Calculated results with some random noise added

With approximate HSE06, we obtain for N on the O site next to a Si atom occupying a Hf site in monoclinic HfO2 [P21/c] a binding energy in the neutral charge state of 0.82 eV.
With approximate HSE06, we obtain for the first-neighbour pair formed by N on the O sublattice and Ta on the Zr sublattice in monoclinic ZrO2 [P21/c] a binding energy (positive if they attract) (N_O(-1) + Ta_Zr(0) → N_O–Ta_Zr(-1)) of -0.02 eV.
Calculations on P on C's site next to a vacancy of Si in 4H-SiC [P63mc] with approximate HSE06 (remark: P_C–v_Si(0) can rearrange into a lower defect; P_C–v_Si can rearrange into a lower defect; v_Si can rearrange into a lower defect) yield a binding energy, neutral complex from neutral partners of 4.28 eV.
With approximate HSE06, we obtain for a nearest-neighbor pair of Sc at a Ga site and a Mn_Ga substitution in α-GaN a binding energy with the Fermi level at mid-gap of 0.2 eV.
Calculations on the Al_Zn-F_i complex in InGaZnO4 [P2/m] (an ordered alloy) with approximate HSE06 (remark: F_i can rearrange into a lower defect) yield a binding energy evaluated at the conduction band's bottom of 0.64 eV.
With approximate HSE06, we obtain for a nearest-neighbor pair of a H interstitial and Al in place of one Sc atom in bixbyite Sc2O3 an energy released by the reaction Al_Sc(0) + H_i(+1) → Al_Sc–H_i(+1) of 0.28 eV.